Estimates, from a fitted model

For each compound: ML-estimated Young modulus [GPa]; ML-estimated heat of formation [eV/atom]
GdSiRu2N | 240 -0.92
Ti3Si0.94Ge0.06C2 | 340 -0.90
Ti0.94Cu0.06C0.97 | 440 -0.93
Ta0.8Ti0.2C (Fm-3m) | 523 -0.82
SnCuSb | 72 -0.05
AuC4Ti2V3 | 290 -0.63
Fe0.79Ta0.21 | 250 -0.11
Ti0.54Ta0.22V0.2208F0.0192C | 480 -0.83
EuSc3Fe4O12 | 210 -2.79
TiCo0.97La0.03 | 150 -0.41
Gd2SrCr2Se7 (I4/mmm) | 78 -1.51
Hf3Zr2C3O2 | 330 -1.90
Ba2Dy6CdS12 | 80 -2.23
BaTePbO6 (P312) | 90 -1.68
Zr3Ta3Au7 | 160 -0.46
HoNiAs | 150 -1.10
Ti0.84V0.16C | 470 -0.89
Hf0.42In0.58O | 120 -2.48
Fe0.99Ni0.01 | 200 0.01
TaTiV | 110 -0.03
CeAs2 (P21/c) | 110 -1.14
Fe11Ir | 210 -0.02
Zr2GeC (P63/mmc) | 230 -0.96
Rh10Zr7 | 100 -0.85
BeRh0.8V0.2 | 270 -0.51
H2N | 17 -0.13
Dy2Ge2Se7 | 53 -1.13
Ag3Ge | 80 0.03
Ba2MoO6Sr | 110 -2.85
PdNiF6 | 75 -1.72
K5CuBrO2 | 31 -1.37
Li2H27C7N9 | 17 -0.25